Machine-learning estimates for known or invented materials (not simulated directly)

We ran an ML model of the study of a defect (r²SCAN, against HSE06's band edges) on promethium replacing zinc in monoclinic Mg2ZnS3 in No. 9 (remark: further charges may be stable) and found that its defect formation energy (DFE) with E_F at the center of the band gap, under defect-favoring growth conditions is 1.12 eV.
When tellurium replacing selenium in hexagonal ZnSe in No. 186 (in the growth that favours it most) is calculated with ML-r²SCAN with HSE06 band edges (remark: further charges may be stable), the formation energy with the Fermi level at midgap is 0.18 eV.
We ran an ML model of the study of a defect (r²SCAN+rVV10, against HSE06's band edges) on an interstitial hydrogen atom in hexagonal WSe2 in No. 194 (remark: further charges may be stable) and found that its defect formation energy (DFE) with E_F at the center of the band gap, under defect-favoring growth conditions is 1.71 eV.
We ran ML-r²SCAN+rVV10 with HSE06 band edges on La on Sr's site in SrAgAlTe3 in P21/m (in the growth that favours it most) (remark: further charges may be stable) and found that its formation energy with the Fermi level at midgap is 0.53 eV.
We ran an ML model of the study of a defect (r²SCAN+rVV10, against HSE06's band edges) on an interstitial cadmium atom in rhombohedral KPt2S3 in No. 166 (remark: further charges may be stable) and found that its defect formation energy (DFE) with E_F at the center of the band gap, under defect-favoring growth conditions is 2.25 eV.
When fluorine replacing selenium in monoclinic Cu2CdGeTeSe3 in No. 8 (in the growth that favours it most) is calculated with ML-r²SCAN+rVV10 with HSE06 band edges (remark: further charges may be stable), the formation energy with the Fermi level at midgap is 1.37 eV.
We ran ML-r²SCAN with HSE06 band edges on fluorine replacing oxygen in triclinic MgMo3O4 in No. 2 (in the growth that favours it most) (remark: further charges may be stable) and found that its formation energy with the Fermi level at midgap is 1.42 eV.
We ran an ML model of the study of a defect (r²SCAN+rVV10, against HSE06's band edges) on an interstitial hydrogen atom in trigonal AlSi2S in No. 164 (remark: further charges may be stable) and found that its defect formation energy (DFE) with E_F at the center of the band gap, under defect-favoring growth conditions is 1.47 eV.